Estimates, from a fitted model

Each compound, then its ML-estimated fundamental gap [eV]
Sn0.99Zr0.01O (space group Pnma) = 1.11
K3NaIrO4 = 1.08
potassium calcium aluminum selenide KCa2Al5Se10 = 3.24
Ca2O2W = 1.14
indium zinc arsenide In0.99Zn0.01As = 0.45
Cu0.93Cd2.1285Zn0.0215In0.93Se4 = 1.11
magnesium lithium niobium oxide Mg0.85Li0.15Nb2O6 = 4.03
Al0.97B0.03As = 2.12
magnesium bismuth tungsten oxide Mg6Bi2WO12 = 3.34
barium lanthanum cadmium selenide BaLa6Cd3Se13 = 2.06
PbN7I3 = 2.45
BiSe0.04S0.96I = 1.55
chromium gallium nitride Cr0.06Ga0.94N = 2.93
potassium silver tin selenide KAgSnSe3 = 1.61
sodium titanium silver telluride Na2TiAg2Te4 = 1.05
Al2Cd13Ge3Se18S4 = 2.04
Cl6MoRb2 = 1.73
CdSe0.1S0.9 = 2.27
CsPbBr2.8Cl0.2 = 2.38
RbNd3SiSe7 = 2.26
sodium fluoride NaF2 (space group #61) = 3.71
dysprosium manganese indium sulfide Dy3MnInS7 = 1.89
Sr4InAgSe5.82Cl0.18 = 2.26
In6Ga6As2Pd3Se18 = 1.51
Sm3B0.95Fe0.05S3O3 = 2.26
Si0.35Sn0.65 = 0.57
Hg3(SeF)2 = 2.37
europium barium oxide Eu0.6Ba0.4O = 1.50
MgHg4Se5 (space group I-4) = 0.53
KLuZnSe3 = 2.56
gadolinium aluminum gallium oxide Gd2Al3.4Ga0.6O9 = 6.31
KHoSiS4 = 3.55